Within ML-r2SCAN, Zr₂₀Co₂BC₁₈ (space group P4/nmm) is found to have a plasma frequency of 2.42 eV. Within ML-r2SCAN, Nb₃GePb₂O₉ (space group I4/mmm) is found to have a plasma frequency of 2.57 eV. Within ML-r2SCAN, LaInGaPb (space group Pmmm) is found to have a plasma frequency of 6.18 eV. Sr₂Ca₄AcLa₂In₃N₃ (space group P4₂/nnm) was studied in ML-r2SCAN+rVV10, where its plasma frequency equals 2.35 eV. Within ML-r2SCAN, LaNi₂Zn₉ (space group I4₁/amd) is found to have a plasma frequency of 3.15 eV. Within ML-r2SCAN, LaY₃Zn₈Ni₂Ge₄ (space group P6₃/m) is found to have a plasma frequency of 2.41 eV. Tb₆BeTe₅ (space group P3̄) was studied in ML-r2SCAN, where its plasma energy in r2SCAN equals 2.46 eV. TaFe4B2 (space group Cmmm) was studied in ML-r2SCAN, where its plasma frequency equals 4.70 eV. Cu₃Al₂ (space group R3̄m) was studied in ML-r2SCAN, where its plasma frequency equals 7.33 eV. Al₁₀HgPt₂ (space group Cm) was studied in ML-r2SCAN, where its plasma frequency equals 4.39 eV. Sc₂CoIn₈ (space group P4/mmm) was studied in ML-r2SCAN, where its plasma frequency equals 4.14 eV. Sr₄Ca₃In₁₁Ga₁₂Pt₂ (space group R3) was studied in ML-r2SCAN, where its plasma frequency equals 3.04 eV. ThFe₂Al₁₀ (space group Cmcm) was studied in ML-r2SCAN, where its plasma frequency equals 1.97 eV. Zr₁₁Ti₆Ru₉C₄ (space group P3m1) was studied in ML-r2SCAN, where its plasma frequency equals 2.02 eV. SrMg₅Ag₂ (space group Immm) was studied in ML-r2SCAN, where its plasma frequency equals 5.88 eV. Within ML-r2SCAN, ScNiGaGe2 (space group P3) is found to have a plasma frequency of 3.01 eV.